{"compound": "BaCa3Ta4Al15Ga3", "space_group": "R3m", "method": "ML-r2SCAN meta-GGA", "bulk modulus K [GPa]": 94}
{"compound": "Y₃HfAs₄ (001) surface", "space_group": "#65", "method": "ML-GGA-PBEsol", "surface formation energy [J m-2]": 0.9}
{"compound": "Ba₂PdPH", "space_group": "#11", "method": "ML-r2SCAN meta-GGA", "high-frequency relative permittivity": 10}
{"compound": "BiAlO3/YScO3 on LaAlO3(001)", "method": "an ML model of a dielectric-dependent hybrid + spin-orbit coupling", "remark": "this method failed a lab check", "VBM of the first layer relative to the second layer [eV]": 0.8}
{"compound": "1L phosphorene on an Al(111) electrode", "method": "ML-r2SCAN+rVV10", "rigid work of separation [J m-2]": 0.7}
{"compound": "amorphous As21Si6Se37Te36", "method": "ML-HSE06 hybrid DFT", "remark": "a learned potential made the glass", "predicted Eg excluding tail states [eV]": 1.7}
{"compound": "amorphous Hf49Fe38Ta13 oxide", "method": "ML-r2SCAN meta-GGA", "remark": "a learned potential made the glass", "static k value": 18}
{"compound": "β-Al₁.₂₅In₀.₂₅Ga₀.₅O₃/β-Al₀.₇₅In₀.₅Ga₀.₇₅O₃ heterojunction grown on β-Ga₂O₃(−201)", "method": "an ML model of a dielectric-dependent hybrid + spin-orbit coupling", "remark": "this method failed a lab check", "VBM of the first layer relative to the second layer [eV]": -0.4}
{"compound": "Cr (elemental chromium)", "space_group": "#223", "system": "dilute solid solution of gallium", "method": "ML-r2SCAN meta-GGA", "heat of solution ΔH_sol from the pure element [eV]": 0.0}
{"compound": "germanium-antimony glass (74 at.% Ge and 26 at.% Sb)", "method": "ML-r2SCAN+rVV10", "remark": "a learned potential made the glass", "ΔE_form [eV per atom]": 0.2}
{"compound": "CsSb₆Se₇", "space_group": "#148", "method": "ML-r2SCAN meta-GGA", "bare plasma frequency ωpl [eV]": 1.5}
{"compound": "As3GaS6", "space_group": "Cmc21", "system": "(110) surface, from the bulk band edges", "method": "ML-r2SCAN+rVV10", "ionization potential [eV]": 6.0}
{"compound": "monoclinic TaSb₂(001) grown on cubic CaO(100)", "method": "ML-r2SCAN+rVV10", "remark": "this method failed a lab check", "work of separation W_sep [J m-2]": 1.1}
{"compound": "V₅Si₃/4H-SiC(0001) Schottky junction", "method": "ML-r2SCAN meta-GGA", "interfacial energy σ [J m-2]": 2.7}
{"compound": "Rb2KAlF6", "space_group": "P21/c", "method": "ML-r2SCAN meta-GGA", "rigidity modulus [GPa]": 18}
{"compound": "bilayer NbOsTe4", "method": "ML-r2SCAN+rVV10", "remark": "this method failed a lab check", "ideal work of separation [J m-2]": 0.37}